Estimates for ideal, clean interfaces

| crystal | functional | remark | work of separation W$_{sep}$ [J/m^2] |
|---|---|---|---|
| tetragonal TiH$_{2}$(101) grown on orthorhombic IrSi(011) | ML-r2SCAN+rVV10 | - | 2.3 |
| Im-3m Na(110) on Fm-3m BaF2(111) | ML-r2SCAN+rVV10 | this method failed a lab check: work of separation | 0.3 |
| TiSi$_{2}$(001) [Fddd] grown on tetragonal SrHCl(001) | ML-r2SCAN+rVV10 | this method failed a lab check: work of separation | 0.5 |
| cubic NiAl(110) grown on tetragonal Cu$_{2}$HgSiTe$_{4}$(001) | ML-r2SCAN+rVV10 | this method failed a lab check: work of separation | 0.9 |
| fcc Pd(111) grown on CsCl-type TbZn(110) | ML-r2SCAN+rVV10 | - | 4.1 |
| RuAl(110)/Si-terminated W$_{5}$Si$_{3}$(110) interface | ML-r2SCAN+rVV10 | this method has passed no lab check, and failed one on pairs that react | 3.9 |
| TiSi$_{2}$(001) [Fddd] grown on L-Mg$_{2}$NF(100) | ML-r2SCAN+rVV10 | this method failed a lab check: work of separation | 1.5 |
| fcc Ag(111) grown on trigonal Sm$_{2}$O$_{2}$S(0001) | ML-r2SCAN+rVV10 | this method failed a lab check: work of separation | 0.6 |